# Approximate values from a learned model

With ML-r²SCAN+rVV10, we obtain for litharge-type SnO(001) covered by Au(001) a spacing of 2.29 Å.
With ML-r²SCAN+U, we obtain for CuZn2(PO4)2F2 (P1) a distance to the next conduction band of its spin of 2.65 eV.
Calculations on Sr8Mg2Zn (C2/m) with ML-DFT (r2SCAN) yield an elastic constant (C11) of 25 GPa.
Calculations on the Mg2Bi3As3S11(101) surface (Pnma) with ML-r²SCAN+rVV10 yield a filled surface states above valence top of 0.300 eV.